Q: What does ML-r²SCAN give for Cs3NaCd2F9 (P-3m1)?
A: The Drude plasma frequency is 0.62 eV.

Task: estimate the ML-r²SCAN result for Y2ScIr4P3 (P-4m2).
Answer: Drude plasma frequency 2.78 eV

Task: estimate the ML-r²SCAN+rVV10 result for Sc12SiAs4C (I4/mmm).
Answer: Drude plasma frequency 2.18 eV

Task: estimate the ML-r²SCAN result for YRh5AlP2 (P4/mmm).
Answer: Drude plasma frequency 3.55 eV

Task: estimate the ML-r²SCAN result for LaIn6Cu3Au (P-3m1).
Answer: Drude plasma frequency 4.99 eV

Q: What does ML-r²SCAN give for Ti3Nb2Co7Rh (C2/m)?
A: The Drude plasma frequency is 2.40 eV.

Q: What does ML-r²SCAN give for AuIrGaSi2 (I4mm)?
A: The Drude plasma frequency is 5.09 eV.

Q: What does ML-r²SCAN give for Co5RhAl6 (Cmmm)?
A: The Drude plasma frequency is 3.97 eV.

Task: estimate the ML-r²SCAN result for La8Cu2In (Amm2).
Answer: Drude plasma frequency 2.09 eV

Task: estimate the ML-r²SCAN result for Nb3AlGa12Sb2Pt6 (R3m).
Answer: Drude plasma frequency 3.06 eV

Task: estimate the ML-r²SCAN result for La2Ru2Cr (Cmce).
Answer: Drude plasma frequency 2.50 eV

Task: estimate the ML-r²SCAN result for Mg3Sc6B6Ru6Rh15W2 (Cm).
Answer: Drude plasma frequency 2.78 eV